## Tl₂RbCuBr₄ (Pmn2₁, #31)
ML-r²SCAN+rVV10 shifted to the HSE06 gap results
E_onset (direct absorption, α = 10/μm): 3.97 eV